Values estimated by a neural network for real and hypothetical materials (not first-principles results).

crystal, space group, method, lowest plasmon [eV]
Hf₃Zr₄Ga, Pmmm, ML-r²SCAN, 17.2
SrAgBi, P-6m2, ML-r²SCAN+rVV10, 9.7
Sr₂Cu₂Ga, C2/c, ML-r²SCAN, 10.4
La₈NiPt₂, C2/m, ML-r²SCAN, 10.7